Estimates from a network trained on simulations for materials that may not exist (not simulated directly):

Q: What does ML-r²SCAN give for intermetallic CaPb (P4/mmm)?
A: The absorption of a small sphere in water (400 to 700 nm) is 29.2 μm²/μm³.

Task: estimate the ML-r2SCAN+rVV10 with HSE06 band edges result for Fm-3m Ar(100) on Cm InGa3N4(010) [wurtzite (11-20)].
Answer: conduction offset (film less substrate) 3.10 eV

Task: estimate the ML-r2SCAN+rVV10 result for SrRhSb₂ (strontium rhodium antimonide) (P4/nmm).
Answer: unscreened plasma energy of free electrons 4.71 eV

Task: estimate the ML-r²SCAN result for Na₂CeBiS₄ (sodium cerium bismuth sulfide) (P2/m) (at T = 300 K).
Answer: heat capacity weighted anharmonic linewidth percent of frequency 4.70

Task: estimate the ML-r²SCAN result for intermetallic Sr₃MgAg₃ (C2/m).
Answer: bulk over shear modulus 2.44

Q: What does ML-r2SCAN+U give for PtMoO₄ (platinum molybdenum oxide) (P4/n)?
A: The electron density of states mass is 4.0 m_e.

Q: What does ML-r²SCAN give for CsY3Cu2Te6 (C2/m)?
A: The density is 5.54 g/cm³.

Task: estimate the ML-r²SCAN result for SrMn₂Ga₂Ag₂As₄ (Cm).
Answer: zero point energy 24.8 meV/atom

Q: What does ML-r²SCAN give for SrCa₂V₂O₈ (strontium calcium vanadium oxide) (R-3)?
A: The electron mass (in the ab plane) is 5.0 m_e.

Task: estimate the ML-r2SCAN shifted to the HSE06 gap result for Ba₂Fe(NbO₄)₂ (C2/m).
Answer: refractive index at 589 nm 2.20

Task: estimate the ML-r²SCAN result for BaTh₅Zr₇Cu₇P₂₀ (Cm).
Answer: interband ε2 (0.5 eV) 14.4

Task: estimate the ML-r²SCAN result for Si₂ZnPt₃ (Cmmm).
Answer: formation energy with spin-orbit coupling -0.50 eV/atom